{"formula": "ordered Ga0.5Al0.5As", "sg": "No. 122", "case": "(102) facet", "xc": "ML-r2SCAN meta-GGA", "γ_surf [J/m2]": 0.8}
{"formula": "Zr3BeO", "sg": "No. 63", "case": "(130) facet", "xc": "ML-r2SCAN meta-GGA", "γ_surf [J/m2]": 1.8}
{"formula": "Zr8MnNi3O2", "sg": "No. 166", "case": "(10-14) facet", "xc": "ML-r2SCAN meta-GGA", "γ_surf [J/m2]": 2.0}
{"formula": "ordered Cd0.8Zn0.2Se", "sg": "No. 160", "case": "(11-20) facet", "xc": "ML-r2SCAN+rVV10", "γ_surf [J/m2]": 0.5}
{"formula": "MnIn2I8", "sg": "No. 12", "case": "(20-1) facet", "xc": "ML-r2SCAN+U+rVV10", "γ_surf [J/m2]": 0.1}
{"formula": "ScRe2O6", "sg": "No. 14", "case": "(001) facet", "xc": "ML-r2SCAN meta-GGA", "γ_surf [J/m2]": 1.7}
{"formula": "Hf9CN4", "sg": "F-43m", "case": "(100) surface", "xc": "ML-r2SCAN meta-GGA", "γ_surf [J/m2]": 2.0}
{"formula": "Ge3Sc", "sg": "No. 221", "case": "(110) facet", "xc": "ML-r2SCAN meta-GGA", "γ_surf [J/m2]": 0.5}